Estimated by a model fitted to DFT

compound  functional  remark  work of separation [J/m2]
tungsten mononitride (10-10) on a boron phosphide (110) substrate  estimated r2SCAN+rVV10  this method failed a lab check: work of separation  0.79
Ti6Ge5(110) on a magnesium germanide (111) substrate  estimated r2SCAN+rVV10  this method failed a lab check: work of separation  1.3
Nb4AlC3(0001) on a trititanium aluminide (0001) substrate  estimated r2SCAN+rVV10  -  4.47
iron diarsenide (010) on a bismuth dioxide (100) substrate  estimated r2SCAN+rVV10  -  1.5